According to ML-r2SCAN+rVV10, amorphous Hf70Si18La12 oxynitride with 68% N (remark: a learned potential made the glass) has a mass density of 8.5 g/cm³.
At the ML-r2SCAN+rVV10 with HSE06 band edges level, Pnma NaMgF3(001) on R3m Ga3PO7(11-20) shows a valence band offset ΔE_v (positive if lower in Ga3PO7) of -2.1 eV.
At the ML-HSE06 with spin–orbit coupling level, the GaP0.5As0.5/In0.6875Ga0.3125As0.5P0.5 interface, (001) orientation, at the in-plane lattice constant of InP (remark: this method failed a lab check) shows a valence band offset ΔE_v (positive if lower in In0.6875Ga0.3125As0.5P0.5) of 0.2 eV.
At the ML-r2SCAN+rVV10 level, a two-layer CoMoTeO6 slab (remark: this method failed a lab check) shows a work of separation W_sep of 0.53 J m⁻².
At the ML-B3LYP level, ZnCaGe2N4 (I-4) shows an E_f of -0.4 eV atom⁻¹.
According to ML-DFT-r2SCAN, an AlNbO4(001) slab (Pbcn) has a specific surface energy of 1.2 J m⁻².
According to ML-DFT-r2SCAN, BaCaCdTe3 (Pnma) has an E_f of -1.5 eV atom⁻¹.
According to an ML model of a learned potential, amorphous Si86Al10Ti4 oxynitride with 30% N has a mass density of 2.6 g/cm³.
According to ML-r2SCAN+rVV10 with HSE06 band edges, monolayer HfSe2 on ZrSiSe (remark: this method failed a lab check) has an n-SBH of 0.3 eV.
At the ML-r2SCAN+U level, CsPu(AsO4)2 (C2) shows an effective mass (holes) of 9 m0.
According to ML-r2SCAN with HSE06 band edges, RuGa on Si(001) (remark: this method failed a lab check) has an n-SBH of 0.6 eV.
According to ML-r2SCAN+rVV10, Nb4Al4In4Se5S15 (Fm-3m) has an E_f of -1.0 eV atom⁻¹.
According to ML-DFT-r2SCAN, La2CdCuAs2O2 (P-4m2) has a shear modulus μ of 34 GPa.
At the ML-r2SCAN+rVV10 level, RuAl(110) bonded to Ti-terminated Ti2SnC(0001) (remark: this method failed a lab check) shows a W_sep of 5.0 J m⁻².
At the ML-r2SCAN+rVV10 level, monolayer ZrS2 on TiSe2 shows a work of separation without relaxation of 0.3 J m⁻².
At the ML-r2SCAN+U level, TaV3O10 (Pc) shows a B_0 of 57 GPa.
At the ML-PBEsol with spin–orbit coupling level, BaMgAs2 (Imm2) shows an intrinsic resistivity at 300 K of 70 uOhm cm.
At the ML model of a dielectric-dependent hybrid with spin–orbit coupling level, the BiYO3/LaScO3 interface, (001) orientation, at the in-plane lattice constant of LaLu0.75Y0.25O3 (remark: this method failed a lab check) shows a valence band offset ΔE_v (positive if lower in LaScO3) of 0.8 eV.
According to ML-DFT-r2SCAN, Ba8Ga4HfTiTe2O24 (C2/m) has a shear modulus μ of 88 GPa.
According to ML-r2SCAN, quasi-harmonic to first order, ScTaPt3Co (P213) has an α_V/3 at 300 K (r2SCAN) of 9 10⁻⁶/K.
At the ML-HSE06 with spin–orbit coupling level, the In0.4375Al0.25Ga0.3125As0.4375Sb0.5625/Al0.375Ga0.625As0.1875Sb0.8125 interface, (001) orientation, at the in-plane lattice constant of GaAs (remark: this method failed a lab check) shows a conduction band offset ΔE_c (positive if lower in In0.4375Al0.25Ga0.3125As0.4375Sb0.5625) of 0.2 eV.
At the ML-r2SCAN+U level, Ba2LaUO6 (I4/m) shows a conduction-band effective mass of 2.2 m0.
At the ML-HSE06 with spin–orbit coupling level, Al0.0625Ga0.9375As0.625P0.375/Al0.5Ga0.5As on GaAs(001) (remark: this method failed a lab check) shows a conduction band offset ΔE_c (positive if lower in Al0.0625Ga0.9375As0.625P0.375) of 0.1 eV.
According to ML-DFT-HSE06, a thallium-on-selenium antisite defect in TlCo2Se2 (I4/mmm) (remark: further charges may be stable) has a (+1/0) defect level above the top of the valence band of 0.6 eV.